ML-r²SCAN+rVV10 predicts that amorphous Co0.23B0.25C0.27H0.25 (density 2.696 g/cm³) (remark: a learned potential made the glass) has a Young's modulus of 341 GPa.

ML-r²SCAN+rVV10 gives amorphous As0.21Sb0.06Te0.55Se0.18 (remark: a learned potential made the glass) a Young's modulus of 18.4 GPa.

ML-r²SCAN+rVV10 predicts that amorphous Sb0.68Te0.32 (remark: a learned potential made the glass) has a Young's modulus of 26.3 GPa.

ML-r2SCAN predicts that amorphous Fe92B5Sc3 (remark: a learned potential made the glass; the modulus is about 15% above a fully relaxed glass's) has a Young's modulus of 141 GPa.

ML-r²SCAN+rVV10 predicts that amorphous Zn51Hf43Si6 oxide (remark: a learned potential made the glass) has a Young's modulus of 114 GPa.

ML-r²SCAN+rVV10 predicts that amorphous Si0.65Al0.22Hf0.13O1.89 (remark: a learned potential made the glass) has a Young's modulus of 78 GPa.

ML-r²SCAN+rVV10 predicts that amorphous In0.04Ge0.3Se0.66 (remark: a learned potential made the glass) has a Young's modulus of 16.8 GPa.

ML-r²SCAN+rVV10 predicts that amorphous silicon lanthanum zirconium oxynitride (La/(Si+La+Zr) = 0.18, Zr/(Si+La+Zr) = 0.14, N/(N+O) = 0.12) (remark: a learned potential made the glass) has a Young's modulus of 87 GPa.

ML-r²SCAN+rVV10 gives amorphous Hf0.36Ge0.33Si0.31O2 (remark: a learned potential made the glass) a Young's modulus of 78 GPa.

ML-r²SCAN+rVV10 gives amorphous Zr0.34Y0.33Si0.2Pb0.13O1.705 (remark: a learned potential made the glass) a Young's modulus of 95 GPa.

ML-r²SCAN+rVV10 gives amorphous Ti0.46Al0.34B0.2O1.73 (remark: a learned potential made the glass) a Young's modulus of 118 GPa.

ML-r²SCAN+rVV10 predicts that amorphous La0.68Si0.2Ca0.12O1.54 (remark: a learned potential made the glass) has a Young's modulus of 77 GPa.

ML-r²SCAN+rVV10 predicts that amorphous Hf0.42Zr0.36Lu0.22O1.89 (remark: a learned potential made the glass) has a Young's modulus of 138 GPa.

ML-r²SCAN+rVV10 predicts that amorphous Zr86La11Y3 oxide (remark: a learned potential made the glass) has a Young's modulus of 131 GPa.

ML-r²SCAN+rVV10 predicts that amorphous Ca0.06Te0.17Se0.77 (remark: a learned potential made the glass) has a Young's modulus of 14.9 GPa.

ML-r²SCAN+rVV10 gives amorphous Ta0.44Ge0.32Te0.24 (remark: a learned potential made the glass) a Young's modulus of 75 GPa.

ML-r²SCAN+rVV10 gives amorphous Si0.72Na0.21Mg0.07O1.615 (remark: a learned potential made the glass) a Young's modulus of 59 GPa.

ML-r²SCAN+rVV10 gives amorphous Al47Hf29Zn24 oxide (remark: a learned potential made the glass) a Young's modulus of 135 GPa.

ML-r²SCAN+rVV10 gives HfO₂–ZrO₂–La₂O₃ glass (72 mol% HfO₂, 22.2 mol% ZrO₂, 5.8 mol% La₂O₃) (remark: a learned potential made the glass) a Young's modulus of 136 GPa.

ML-r²SCAN+rVV10 predicts that amorphous Al51Si19Hf17Fe13 oxide (remark: a learned potential made the glass) has a Young's modulus of 124 GPa.

ML-r²SCAN+rVV10 predicts that ZnO–WO₃–GeO₂–In₂O₃ glass (59.1 mol% ZnO, 18.3 mol% WO₃, 15.1 mol% GeO₂, 7.5 mol% In₂O₃) (remark: a learned potential made the glass) has a Young's modulus of 77 GPa.

ML-r2SCAN predicts that amorphous Ni0.74Ir0.26 (remark: a learned potential made the glass; the modulus is about 15% above a fully relaxed glass's) has a Young's modulus of 147 GPa.

ML-r²SCAN+rVV10 predicts that amorphous Ge0.75W0.11Ti0.07Bi0.07O2.075 (remark: a learned potential made the glass) has a Young's modulus of 41.3 GPa.

ML-r²SCAN+rVV10 predicts that amorphous Al26As3Y71 (remark: a learned potential made the glass) has a Young's modulus of 52.4 GPa.